CaH2P2O7 (space group C2/c), S on O's site, in the growth that favours it most
functional: ML-r2SCAN with HSE06 band edges
remark: further charges may be stable
formation energy with Fermi level in mid gap: 1.31 eV

Y$_2$SrSiO$_6$ (space group P2$_1$/c, no. 14), interstitial sodium ($\mathrm{Na_{i}}$)
functional: an ML model of the study of a defect (r2SCAN, against HSE06's band edges, with one trapped carrier's self-interaction removed)
remark: further charges may be stable
defect's formation energy in mid-gap, under the growth that favours it: 2.63 eV

SrLa2In2O7 (space group P42/mnm), La on Sr's site, in the growth that favours it most
functional: ML-r2SCAN with HSE06 band edges
remark: further charges may be stable
formation energy with Fermi level in mid gap: -0.42 eV

K$_2$Cu$_2$HfSe$_4$ (space group P4$_2$/mcm, no. 132), interstitial hydrogen ($\mathrm{H_{i}}$)
functional: an ML model of the study of a defect (r2SCAN, against HSE06's band edges, with one trapped carrier's self-interaction removed)
remark: further charges may be stable
defect's formation energy in mid-gap, under the growth that favours it: 1.93 eV

BeAl$_2$Se$_4$ (space group Fd-3m, no. 227), lithium replacing aluminum ($\mathrm{Li_{Al}}$), in the growth that favours it most
functional: ML-r2SCAN+rVV10 with HSE06 band edges
remark: further charges may be stable
formation energy with Fermi level in mid gap: 0.63 eV

SnW$_2$TeO$_9$ (space group P2$_1$, no. 4), tellurium-on-tin antisite defect ($\mathrm{Te_{Sn}}$), in the growth that favours it most
functional: ML-r2SCAN with HSE06 band edges
remark: further charges may be stable
formation energy with Fermi level in mid gap: 0.36 eV

ZnGeP$_2$ (space group I-42d, no. 122), thallium replacing zinc ($\mathrm{Tl_{Zn}}$)
functional: an ML model of the study of a defect (r2SCAN, against HSE06's band edges)
remark: further charges may be stable
defect's formation energy in mid-gap, under the growth that favours it: 0.96 eV

GaAs (space group P6$_3$mc, no. 186), oxygen replacing arsenic ($\mathrm{O_{As}}$), in the growth that favours it most
functional: ML-r2SCAN with HSE06 band edges
remark: further charges may be stable
formation energy with Fermi level in mid gap: 2.37 eV

AgCu$_2$NbTe$_4$ (space group P-42m, no. 111), interstitial hydrogen ($\mathrm{H_{i}}$)
functional: an ML model of the study of a defect (r2SCAN, against HSE06's band edges)
remark: further charges may be stable
defect's formation energy in mid-gap, under the growth that favours it: 1.90 eV

SrPb2O2Br2 (space group C2/m), interstitial Ga
functional: an ML model of the study of a defect (r2SCAN, against HSE06's band edges, with one trapped carrier's self-interaction removed)
remark: further charges may be stable
defect's formation energy in mid-gap, under the growth that favours it: 2.28 eV

BeTe (space group F-43m, no. 216), antimony replacing tellurium ($\mathrm{Sb_{Te}}$), in the growth that favours it most
functional: ML-r2SCAN+rVV10 with HSE06 band edges
remark: further charges may be stable
formation energy with Fermi level in mid gap: 0.40 eV

AgIn5Se8 (space group P-42m), Ni on In's site, in the growth that favours it most
functional: ML-r2SCAN+rVV10 with HSE06 band edges
remark: further charges may be stable
formation energy with Fermi level in mid gap: 0.88 eV